Surrogate-model predictions for materials that may not exist (not simulated directly)

ML-r2SCAN+rVV10 with HSE06 band edges gives R-3c lanthanum aluminate (01-12) with a Fm-3m scandium monosulfide (100) overlayer, coincidence cell 3 (remark: this method failed a lab check) an n-type Schottky barrier height of 1.56 eV.
ML-r2SCAN+rVV10 predicts that monoclinic Li11Mg4ZnHg3P9 (space group Cc) (temperature: 300) has an average lattice thermal conductivity κ_L at 300 K without isotope scattering (Boltzmann transport equation, r2SCAN) of 1.24 W/mK.
ML-r2SCAN predicts that trigonal YAl3Te6 (space group P-31c) has a r2SCAN electronic dielectric constant of 6.30.
ML-r2SCAN+rVV10 with HSE06 band edges gives F-43m silicon carbide (111)A with a P6/mmm tantalum diboride (0001) overlayer, coincidence cell 2 (remark: this method failed a lab check) an n-type Schottky barrier height of 0.54 eV.